Rough figures, taken from calculations and perturbed at random.

The short answer is that the approximate HSE06 segregation energy (from the interior of GaAs) for cadmium substituted for aluminum or gallium at the interface between Al0.5Ga0.5As and the GaAs(001) substrate (1.56×10¹⁴ atoms/cm²) is about 0.08 eV.
Going by approximate HSE06, the segregation energy (from the interior of Ge) for Na as an interstitial at the interface of GaAs on Ge(110) (1.46×10¹⁴ per cm²) should be -0.1 eV.
In the approximate r2SCAN description of Na in an interfacial interstitial site of the Si0.5Ge0.5/Ge(001) heterostructure (0.78×10¹⁴ atoms/cm²) (remark: the alloy is an ordered stand-in), the segregation energy (from the interior of Ge) is about -0.08 eV.
Approximate HSE06 predicts the segregation energy (from the interior of GaAs) for beryllium substituted for aluminum or gallium at the interface between AlAs and the GaAs(001) substrate (1.56×10¹⁴ atoms/cm²) to be 0.03 eV.
The approximate r2SCAN functional places the segregation energy (from the interior of GaN) for S in place of N at the interface of In0.25Ga0.75N on GaN(0001) (0.95×10¹⁴ per cm²) at -0.64 eV.
Approximate r2SCAN puts the segregation energy (from the interior of Ge) for H as an interstitial at the interface of Ge on Si(110) (1.59×10¹⁴ per cm²) at -0.02 eV.
Result for beryllium substituted for gallium or indium at the interface between In0.5Ga0.5P and the GaAs(001) substrate (0.78×10¹⁴ atoms/cm²), approximate r2SCAN level, segregation energy (from the interior of In0.5Ga0.5P): about -0.20 eV.
With approximate r2SCAN, the segregation energy (from the interior of Si) for Na in an interfacial interstitial site of the GaP/Si(001) heterostructure (1.69×10¹⁴ atoms/cm²) is about 0.0 eV.
